Estimates for ideal, clean interfaces

formula; method; remark; work of separation [J/m²]
Pd3Sn(110) on top of Nb2O5(001); estimated r²SCAN+rVV10; this method failed a lab check: work of separation; 0.92